PbAs2O6 in P63/mcm by ML-r2SCAN (remark: without LO-TO splitting) -> highest zone-center phonon frequency 751 cm-1
BaCaMgN2 in Cmc21 by ML-r2SCAN+rVV10 (remark: without LO-TO splitting) -> highest zone-center phonon frequency 512 cm-1
GdAl3C3 in P63/mmc by ML-r2SCAN (remark: without LO-TO splitting) -> highest zone-center phonon frequency 826 cm-1
BaZn4Se5 in P-4m2 by ML-r2SCAN (remark: without LO-TO splitting) -> highest zone-center phonon frequency 245 cm-1